Source of all values: a machine-learned model estimating the named method's output, not calculations or measurements. Some random noise has been added.

If ML-estimated HSE06 is used for Pt(i)–Na(i) in fluorite ceric oxide, the resulting pairing energy (positive if bound) for neutral defects is 1.1 eV.
For a pair made of In incorporated on the Hf sublattice and the Li interstitial (In_Hf–Liᵢ) in m-hafnium dioxide, the binding energy (neutral defects, positive if bound) expected from ML-estimated HSE06 is about 5.13 eV.
Applied to the Be(Cd)-Mo(Cd) associate in zinc blende cadmium telluride (F-43m), ML-estimated HSE06 gives the binding energy for neutral pair from neutral constituents (> 0 is attractive) as 0.23 eV.
When the chlorine-hafnium pair (Cl$_{Te}$–Hf$_{i}$) in zinc-blende ZnTe is treated with ML-estimated HSE06, the binding energy E$_{b}$ (positive = bound) for neutral defects is about 0.5 eV.
In ML-estimated HSE06, the association energy (positive if bound) for neutral defects associated with the Ga(W)-S(Se) associate in 2H-WSe2 is 0.4 eV.
The ML-estimated HSE06 functional places the binding energy (positive if they attract) (between neutral defects) for the B(In)–Ti(i) center in zinc-blende indium monophosphide at about 0.8 eV.
Entry for a single As atom replacing Mo and a vacancy left by a missing Mo atom in adjacent positions in the monolayer MoSe₂ lattice: ML-estimated HSE06 pair binding strength (energy by which the neutral pair lies below its separate neutral constituents) = 1.02 eV.
The ML-estimated HSE06 functional places the binding energy (positive if they attract) (between neutral defects) for P on Cd's site next to S on Te's site in zinc-blende CdTe (F-43m) at about 0.39 eV.
The table lists the ML-estimated HSE06 binding energy (neutral defects, > 0 is attractive) for a defect pair of W at the Hf position and Ca at the Hf position in HfZrO₄ (hafnium zirconate) (Pc, atomically ordered alloy) as 2.2 eV.
Question: For a substitutional chlorine impurity at the oxygen site complexed with a native oxygen interstitial in antiferrodistortive TiSrO3, what is the pair binding energy (neutral defects, energy released on pairing) in ML-estimated HSE06? Answer: 1.8 eV.
We consider a defect pair of a palladium substitutional on tin and a carbon substitutional on oxygen in cassiterite (SnO$_2$), for which the ML-estimated HSE06 complex binding energy for neutral defects (> 0 is attractive) is 1.6 eV.
If you need the Eb for neutral defects (positive if bound) for the (P(Se) + Co(i)) complex in SeZn, ML-estimated HSE06 gives 2.92 eV.
When H in an interstitial position complexed with the O self-interstitial in B4 zinc(II) oxide is treated with ML-estimated HSE06, the complex binding energy for neutral defects (> 0 is attractive) is 2.2 eV.
When the Br–Co complex (Br_{O}–Coᵢ) in rutile titanium dioxide is treated with ML-estimated HSE06, the binding energy (positive if they attract) (between neutral defects) is -1.0 eV.
The neutral-pair binding energy (positive when the pair is more stable than its separate neutral parts) for the 1NN complex of a single Ru adatom with an adsorbed B atom in monolayer WS₂, according to ML-estimated HSE06, is 3.4 eV.
Result for the Zr–Mg complex (Zr_i–Mg_In) in InP, ML-estimated HSE06 level, binding energy (positive if they attract) (between neutral defects): 2.2 eV.
The predicted binding energy for neutral pair from neutral constituents (> 0 is attractive) for a vacancy of O next to Au on Sr's site in tetragonal SrTiO3 (I4/mcm), using ML-estimated HSE06, is 3.6 eV.
